Properties predicted by machine learning for real and hypothetical materials.

Ag3(SeO4)F (space group P-43m) by ML-r²SCAN -> hole polaron binding 124 meV
KGe4P4 (space group P1) by ML-r²SCAN -> hole polaron binding 17.5 meV
BiScSe3 (space group #187) by ML-r²SCAN+rVV10 and r²SCAN -> hole polaron binding 28 meV
LiIn4AlS8 (space group #216) by ML-r²SCAN+rVV10 and r²SCAN -> hole polaron binding 73 meV
MgCdSe2 (space group #33) by ML-r²SCAN -> hole polaron binding 50 meV
SiAg4Te3Se (space group #86) by ML-r²SCAN -> hole polaron binding 11.3 meV
RbSnO(AsO4) (space group #15) by ML-r²SCAN -> hole polaron binding 351 meV
CdGaAlTeS3 (space group #1) by ML-r²SCAN+rVV10 and r²SCAN -> hole polaron binding 46 meV
Lu2O2Te (space group Pnnm) by ML-r²SCAN -> hole polaron binding 71 meV
ZnSnAsP (space group #9) by ML-r²SCAN+rVV10 and r²SCAN -> hole polaron binding 5.0 meV
Sr2Mg3S5 (space group Pmn21) by ML-r²SCAN+rVV10 and r²SCAN -> hole polaron binding 118 meV
AgBGeTe4 (space group #82) by ML-r²SCAN+rVV10 and r²SCAN -> hole polaron binding 3.7 meV